Output of a DFT surrogate for materials that may not exist

According to ML-r²SCAN+rVV10, N3S4O2F (P21/c) has a shear modulus G of 7.3 GPa.
At the ML-r²SCAN+rVV10 level, amorphous Al74Ti14Si12 oxide (remark: a learned potential made the glass) shows a tensile modulus of 142 GPa.
At the ML-r2SCAN meta-GGA level, the Ta-Nb-Ru compound TaNbRu (P3m1, trigonal) shows a ΔH_f of -0.32 eV/atom.
According to ML-r²SCAN+rVV10, Bi2SbSe3 (P-3m1, trigonal) has a plasma energy ħω_p of 0.45 eV.